Machine-learning estimates for known or invented materials (not calculations).

Q: What does ML-DFT-r2SCAN give for the (001) surface of Sc4Au2O in I4/mmm?
A: The surface energy γ is 1.11 J/m^2.

Q: What does ML-DFT-r2SCAN give for a (101) slab of TiNb2Mo3 in #123?
A: The surface energy γ is 2.80 J/m^2.